| formula | space group | system | method | remark | result |
|---|---|---|---|---|---|
| ZrIr₃ in contact with c-BN (110) | - | - | ML-r²SCAN | - | energy per unit interface area 3.61 J m-2 |
| LaPb₃ (110) covered by TiC (100) | - | - | ML-r2SCAN+rVV10 | this method failed a lab check | work of separation W_sep 1.43 J m-2 |
| a-Al₀.₆In₀.₄O₁.₂₉N₀.₁₄ in contact with GaN | - | - | ML-r2SCAN with hybrid band edges | a learned potential made the glass; this method failed a lab check | electron tunneling barrier -0.15 eV |
| Cs2MgHfS4 | Fddd | - | ML-r2SCAN+rVV10 | - | shear modulus of elasticity 7.4 GPa |
| calcium hafnate (CaHfO₃) | C2/c | V(Hf)⁰ defect, Hf-rich | ML-r²SCAN | - | energy of formation 16.02 eV |
| Ba₂CTeO₆ | I4/mmm | - | ML-HSE06 | - | electronic contribution to the dielectric constant 3.73 |
| In (101) on top of MgAl₂O₄ (001) | - | - | ML-r2SCAN+rVV10 | this method failed a lab check | work of separation W_sep 0.44 J m-2 |
| amorphous Sb₂₅Si₉S₆₆ | - | - | ML-r2SCAN+rVV10 | a learned potential made the glass | Young's modulus E 16.5 GPa |
| Li₂MgSi (lithium magnesium silicide) | P4̄3m | Siᵢ defect, in the growth that favours it most | ML-r2SCAN with HSE06 band edges | further charges may be stable | formation energy ΔEf with the Fermi level at the center of the bandgap 2.99 eV |
| a-Sr₀.₉Y₀.₁O₁.₅ in contact with Ge | - | - | ML-r2SCAN with hybrid band edges, after melting in r2SCAN | this method failed a lab check | electron tunneling barrier 2.07 eV |
| CaNb6Sn6 | P6/mmm | - | ML-r²SCAN | - | heat of formation -0.30 eV atom⁻¹ |
| Mn₅Cr₃O₁₆ (manganese chromium oxide) | Cm | - | ML-HSE06 | - | estimated Eg 1.58 eV |